Neural-network predictions for possibly hypothetical materials

Formula & Symmetry & Method & Plasma frequency [eV] \\
\hline
Pr2Co7Pd3 & P6_3/mmc, hexagonal & ML-r2SCAN meta-GGA & 3.1 \\
Ca2Si & P-62m, hexagonal & ML-r2SCAN meta-GGA & 0.5 \\
PtSnBa4 & P2/m, monoclinic & ML-r²SCAN+rVV10 & 1.8 \\
BaSn24Pd4Ru4Pt & Im-3 & ML-r2SCAN meta-GGA & 2.4 \\
CeNi & Cmcm, orthorhombic & ML-r2SCAN meta-GGA & 3.8 \\
AgRhPd3 & Cmcm, orthorhombic & ML-r2SCAN meta-GGA & 4.4 \\
V6FeRh & Pbam, orthorhombic & ML-r2SCAN meta-GGA & 3.8 \\
ReRuAlSi2 & P3m1, trigonal & ML-r2SCAN meta-GGA & 4.5 \\
Sc6Ti5In2Co8 & C2, monoclinic & ML-r2SCAN meta-GGA & 1.5 \\
Sr3Ca2Pt2 & C2/m, monoclinic & ML-r2SCAN meta-GGA & 2.5 \\
MoPt6Ga & P4/mmm & ML-r2SCAN meta-GGA & 3.2 \\
Co2TaSe3 & P2_1/m, monoclinic & ML-r²SCAN+rVV10 & 0.9 \\